Estimates for ideal, clean interfaces

ML-r2SCAN+rVV10 predicts that Pm-3n Cr3Si(111) on P-3m1 SrMg2Sb2(0001) (remark: this method failed a lab check: work of separation) has an ideal work of separation (W_sep) of 2.02 J m⁻².
ML-r2SCAN+rVV10 predicts that tetragonal Sr2TiO4 (001) covered by tetragonal Ca2ZnN2 (001) has an ideal work of separation (W_sep) of 0.66 J m⁻².
ML-r2SCAN+rVV10 gives I4/mmm Y2BiO2(103) on P-3m1 BaMg2P2(0001) (remark: this method failed a lab check: work of separation) an ideal work of separation (W_sep) of 1.03 J m⁻².
ML-r2SCAN+rVV10 predicts that I4/mcm Zr2Ni(101) on P63/mmc SrAgP(10-10) (remark: this method failed a lab check: work of separation) has an ideal work of separation (W_sep) of 1.91 J m⁻².
ML-r2SCAN+rVV10 gives Pm-3n V3Sb(100) on P63/mmc Hf(10-10) an ideal work of separation (W_sep) of 4.22 J m⁻².
ML-r2SCAN+rVV10 gives cubic BAs (110) covered by cubic SiGe (110) an ideal work of separation (W_sep) of 1.97 J m⁻².
ML-r2SCAN+rVV10 predicts that Fm-3m Pb(110) on Pm-3m MgPd(100) has an ideal work of separation (W_sep) of 2.27 J m⁻².
ML-r2SCAN+rVV10 predicts that P63/mmc PdTe(10-10) on I4/m Nb5Se4(100) has an ideal work of separation (W_sep) of 0.52 J m⁻².
ML-r2SCAN+rVV10 predicts that cubic ThP (100) covered by tetragonal Hf2Ge (211) has an ideal work of separation (W_sep) of 2.02 J m⁻².
ML-r2SCAN+rVV10 predicts that cubic Cu (110) covered by trigonal HfTe2 (0001) has an ideal work of separation (W_sep) of 1.13 J m⁻².
ML-r2SCAN+rVV10 gives cubic BP (110) covered by tetragonal Ca4Bi2O (001) an ideal work of separation (W_sep) of 0.86 J m⁻².
ML-r2SCAN+rVV10 gives tetragonal Cr5B3 (112) covered by hexagonal NdGa2 (0001) an ideal work of separation (W_sep) of 3.81 J m⁻².
ML-r2SCAN+rVV10 gives orthorhombic InS (101) covered by rhombohedral Tl2O (0001) an ideal work of separation (W_sep) of 0.46 J m⁻².
ML-r2SCAN+rVV10 gives orthorhombic Ti9Se2 (100) covered by cubic Ac (111) an ideal work of separation (W_sep) of 2.35 J m⁻².
ML-r2SCAN+rVV10 predicts that the Cd (0001)/Si-ended Ti3SiC2 (0001) (312 MAX type) interface (remark: this method has passed no lab check, and failed one on pairs that react) has a separation work of 1.45 J m⁻².
ML-r2SCAN+rVV10 gives Pm-3m TbHg(110) on P4/nmm TaMoN(001) an ideal work of separation (W_sep) of 2.04 J m⁻².